Approximate values from a learned model

Crystal; Space group; Case; Method; Remark; ε(0/1+) − Ev [eV]
SrVO2(SeO3)F; Pbca, #61; chlorine replacing oxygen; ML-r²SCAN with HSE06 band edges; further charges may be stable; 2.88